Predictions of a model fitted to DFT for known or invented materials (not calculations)

La11Ge5Sb2TeAs2 (C2/m, #12)
functional: ML-r2SCAN+rVV10
bulk modulus (K): 61 GPa

Hg3CdZn12Mg24 (Imm2, #44)
functional: ML-r2SCAN
bulk modulus (K): 51 GPa

AgCa3O (Pm-3m, #221)
functional: ML-r2SCAN
bulk modulus (K): 51 GPa

HfScCN (R3m, #160)
functional: ML-r2SCAN
bulk modulus (K): 225 GPa

In4SiSn3S8 (R3m, #160)
functional: ML-r2SCAN+rVV10
bulk modulus (K): 36 GPa

Al12Sr (I4/mmm, #139)
functional: ML-r2SCAN
bulk modulus (K): 73 GPa

NiV2 (Fmmm, #69)
functional: ML-r2SCAN
bulk modulus (K): 203 GPa

Ga2Pt3Ba (P6/mmm, #191)
functional: ML-r2SCAN
bulk modulus (K): 129 GPa

AlInZn2Ni4 (R-3m, #166)
functional: ML-r2SCAN
bulk modulus (K): 160 GPa

RuTaTe4 (Pmn21, #31)
functional: ML-r2SCAN
bulk modulus (K): 32 GPa

Hf3CSb (Cmcm)
functional: ML-r2SCAN
bulk modulus (K): 153 GPa

NdCu4Ac3S8 (R-3m, #166)
functional: ML-r2SCAN
bulk modulus (K): 66 GPa

Ba3SrLa2Te6 (C2/m)
functional: ML-r2SCAN+rVV10
bulk modulus (K): 41 GPa

ZrTiGaRh7 (Pmn21)
functional: ML-r2SCAN
bulk modulus (K): 230 GPa

Ge2ZnSn (P4/mmm, #123)
functional: ML-r2SCAN
bulk modulus (K): 66 GPa

CuRhScSi (R3m, #160)
functional: ML-r2SCAN
bulk modulus (K): 144 GPa